Estimated by a model fitted to DFT

estimated r²SCAN+rVV10 predicts that LiRhO2(0001) deposited on RbAgO(110) has a W_sep of 1.09 J/m2.
estimated r²SCAN+rVV10 predicts that K(110) deposited on Nb2B3(010) has a W_sep of 0.73 J/m2.
estimated r²SCAN+rVV10 predicts that Rb2PbCl6(110) deposited on SnSe(111) [Cmcm] has a W_sep of 0.37 J/m2.
estimated r²SCAN+rVV10 predicts that In(101)/Y2Si2O7(110) (thortveitite type) (remark: this method failed a lab check: a work of adhesion's change between two substrates) has a W_sep of 0.53 J/m2.
estimated r²SCAN+rVV10 predicts that ZrB12(110) deposited on tetragonal GeO2(100) (remark: this method failed a lab check: work of separation) has a W_sep of 2.67 J/m2.
estimated r²SCAN+rVV10 gives Mg2Sn(110) deposited on BeO(11-20) a W_sep of 0.36 J/m2.
estimated r²SCAN+rVV10 gives ThIr5(0001) deposited on HfGe2(010) a W_sep of 4.88 J/m2.
estimated r²SCAN+rVV10 gives Ru(10-10) deposited on NbRh3(100) a W_sep of 5.81 J/m2.
estimated r²SCAN+rVV10 predicts that Pb(111)/YB6(111) (calcium hexaboride type) (remark: this method has passed no lab check, and failed one on pairs that react) has a W_sep of 0.73 J/m2.
estimated r²SCAN+rVV10 gives TmTl(111) deposited on Ti3O(0001) a W_sep of 3 J/m2.
estimated r²SCAN+rVV10 gives Al(111) deposited on YGe3(010) a W_sep of 1.89 J/m2.
estimated r²SCAN+rVV10 gives Ta4AlC3(0001) deposited on GaSb(111)B (remark: this method failed a lab check: work of separation) a W_sep of 3.1 J/m2.